Estimates, from a fitted model

For each compound: ML-estimated energy gap [eV]; ML-estimated melting point [K]
H2GeTeO6 is 4.2 910
Sn2Bi2Te4S is 0.36 850
Sr3SiCl2O4 is 5.8 1700
GaAs0.97Bi0.03 is 1.2 1400
NaYSe2 is 3.2 1700
CaMnO0.9S2.1 is 1.4 1300
TaO2Cl0.01F0.99 is 4.1 1700
AgBaPSe4 (Pnma) is 2.4 1100
TlAlS2 is 2.7 1100
Sm(CrS2)3 is 0.9 1600
Sr2Cd(BO2)6 is 4.8 1300
Ni3Y2O6 is 3.2 2200
Al0.45Ga0.55PO4 is 7.3 1200
Rb0.85K0.15Cu2TeS6 is 1.8 770
Na0.37Rb1.63P3 is 1.4 880
CsPb2Cl2.17Br2.83 is 4.0 730
HC0.5Sn1.5N3 is 2.6 1100
Ga0.41Cu0.5S3.59 is 2.1 620
Rb3PrBr6 is 5.0 970
ScLiZrSe4 is 1.3 1500
Li2Zn0.5Hg0.5SnS4 is 2.5 1100
Bi3LuSe6 is 0.49 1200
Bi3Mo(ClO2)3 is 2.8 940
Fe1.92Al0.08O3 is 2.2 1700
KCaF3 is 10.9 1400
Ca0.92Ba0.08Zn2Sb2 is 0.22 1200
KTaTe1.8S1.2 is 0.58 1200
Cu2ZnSn0.4Ge0.6S4 is 1.8 1300
As2S0.35Se2.65 is 1.9 620
RbAs0.95Sb0.05S6 is 2.4 650
DyGaZn1.8Ni0.2O5 is 3.7 1900
As2S0.08O2.92 (Fd-3m, cubic) is 4.0 600